crystal, space group, method, F_vib(1000 K) [meV/atom]
hexagonal Ca2NiF6, #194, ML-DFT-r2SCAN, -278
trigonal CsLi6(BO3)2F, #154, ML-DFT-r2SCAN, -166
Al2Ge2O7, Pc, ML-DFT-r2SCAN, -143
tetragonal Y5Hf2Cu2Si6, #138, ML-DFT-r2SCAN, -358
triclinic Hg2VO3, #2, ML-DFT-r2SCAN, -348
hexagonal WCr3, #194, ML-DFT-r2SCAN, -308
rhombohedral GdScF6, #148, ML-DFT-r2SCAN, -329
triclinic lithium tetrachlorozincate, #1, ML-DFT-r2SCAN, -376
tetragonal Hf2Ni2GaSb, #122, ML-DFT-r2SCAN, -381
rhombohedral calcium nitride bromide, #166, ML-r2SCAN+rVV10, -330
monoclinic YCr4MoO14, #15, ML-DFT-r2SCAN, -208
MgPu3O10, P-1, ML-r2SCAN+U, -251
monoclinic Cs2LiPd3RhTe6, #8, ML-r2SCAN+rVV10, -503
Tl4CdCl6, P4/mnc, ML-r2SCAN+rVV10, -565
monoclinic LaMgAsSe2O10, #14, ML-DFT-r2SCAN, -216
monoclinic Sr5Sc6O14, #14, ML-DFT-r2SCAN, -252
Y3AgGeTe7, P63, ML-r2SCAN+rVV10, -512
monoclinic AlAsS3, #12, ML-r2SCAN+rVV10, -327
rhombohedral LiFe3(SeO4)2(OH)6, #166, ML-r2SCAN+U, -105
rhombohedral K4BeSb2, #166, ML-DFT-r2SCAN, -506
triclinic Hf3Fe3Cu3O13, #2, ML-DFT-r2SCAN, -233
monoclinic Sc2AlC, #5, ML-DFT-r2SCAN, -257
hexagonal Ba2TaV3O12, #176, ML-DFT-r2SCAN, -243
K2BeCl4, Pnma, ML-DFT-r2SCAN, -424